Formula & Symmetry & Theory & Remark & Result \\
\hline
tetragonal OPt6Cu & P4/mmm & ML-DFT (r2SCAN) & - & bare plasma frequency ωpl 4.8 eV \\
tetragonal PrOCl (001) on a rock-salt MgO (100) substrate & - & ML-r2SCAN+rVV10 with HSE06 band edges & 4f levels left out & valence band lineup (PrOCl measured from MgO) -2.1 eV \\